Estimates for ideal, clean interfaces

formula & method & remark & work of separation [J/m²] \\
\hline
cubic Cu$_3$VS$_4$(110) grown on fluorite-type HgF$_2$(111) & surrogate r2SCAN+rVV10 & - & 0.84 \\
Ce(111)/LiF(110) stack & surrogate r2SCAN+rVV10 & this method failed a lab check: a work of adhesion's change between two substrates & 0.77 \\
R-3m PtCoO2(01-12) on I4/mmm Ba2ZrO4(001) & surrogate r2SCAN+rVV10 & this method failed a lab check: work of separation & 0.84 \\
cubic Cu$_3$VS$_4$(100) grown on cubic ZnS(100) & surrogate r2SCAN+rVV10 & - & 0.93 \\